Values estimated by a neural network for possibly hypothetical materials (not first-principles results).

With ML-r2SCAN+rVV10, we obtain for a bcc Cs(100)/tetragonal BiOI(001) stack (remark: this method failed a lab check) a work of separation of 0.50 J/m². Calculations on Fm-3m Li2Te(110) on F-43m AlP(110) with ML-r2SCAN+rVV10 (remark: this method failed a lab check) yield a work of separation of 0.65 J/m².